* cubic Li₈HfSb₄ in Fd3̄m: ML-r²SCAN+rVV10 (remark: without LO-TO splitting) highest zone-center phonon 387 cm⁻¹
* monoclinic lithium molybdate(IV) in C2/m: ML-r²SCAN+U estimated band gap 1.5 eV
* β-Ga₂O₃/β-Ga₀.₇₅Al₁.₂₅O₃ heterojunction grown on β-In₀.₂₅Ga₁.₇₅O₃(010): an ML model of a dielectric-dependent hybrid+SOC (remark: this method failed a lab check) electron barrier from the first layer into the second 1.2 eV
* amorphous La69Na18Al13 oxide: ML-r²SCAN with HSE06's shift (remark: a learned potential made the glass; this method failed a lab check) estimated Tauc gap 4.9 eV
* In2Sn2Pd8Pt in Ibam: ML-DFT-r2SCAN shear modulus 39 GPa
* Rh in Fm-3m, dilute Ti solute: ML-DFT-r2SCAN heat of solution from its element -2.7 eV
* lead(111) contact to 1L gallium telluride: ML-r²SCAN+rVV10 unrelaxed work of separation 0.3 J/m²
* Mo2Si2N5 in P63/mmc: ML-DFT-r2SCAN formation energy -0.9 eV per atom
* lithium bromide (100)/cesium chloride (110) interface: ML-r²SCAN+rVV10 (remark: this method failed a lab check) work of separation 0.3 J/m²
* triclinic Sc₄Pb₃O₁₂ in P1̄: ML-DFT-r2SCAN (remark: without LO-TO splitting) highest zone-center phonon 668 cm⁻¹
* orthorhombic CdZn₄Te₄Se in Imm2, Br_Se: ML-DFT-HSE06 (remark: further charges may be stable) transition level above valence band (0/-1) 1.9 eV
* Gd8In7GeO24 in P-1: ML-DFT-HSE06 estimated band gap 1.0 eV
* indium phosphide/In₀.₄₃₇₅Al₀.₅₆₂₅As₀.₈₇₅Sb₀.₁₂₅ heterojunction grown on InP(001): ML-HSE06+SOC (remark: this method failed a lab check) electron barrier from the first layer into the second 0.3 eV
* CaSc2Cu4Si4 in Immm: ML-DFT-r2SCAN bulk modulus 113 GPa
* amorphous Ga₀.₅₂Nb₀.₄₈O₁.₉₈: ML-r²SCAN+rVV10 (remark: a learned potential made the glass) formation energy -2.4 eV/atom
* Ac3Bi2Te in Immm: ML-DFT-r2SCAN formation energy -1.5 eV per atom
* amorphous Ga9Ge10S81: ML-r²SCAN+D3 (remark: a learned potential made the glass) estimated gap without tail states 2.0 eV
* amorphous Ta64B22La14 oxide: ML-r²SCAN+rVV10 (remark: a learned potential made the glass) density 6.6 g/cm³
* Cu host with F solute at T = 700 K: ML-DFT-r2SCAN free energy of segregation to grain boundaries -0.9 eV
* trigonal GaAgBi₇Au in P312: ML-DFT-PBEsol phonon-limited resistivity at 300 K 49 μΩ cm
* monoclinic GdThS₆ in Pm: ML-r²SCAN+rVV10 bulk modulus 44 GPa
* In0.375Ga0.625As/In0.625Al0.375P on In0.9375Ga0.0625P(110): ML-HSE06+SOC (remark: this method failed a lab check) hole barrier from the first layer into the second 0.6 eV
* orthorhombic SbMg₂PO₆ in Cmcm, (100) slab, from the bulk band edges: ML-DFT-HSE06 ionization energy 7.1 eV
* hexagonal Zr₄Sc₃C₆ in P6₃/mmc: ML-DFT-r2SCAN formation energy -0.8 eV per atom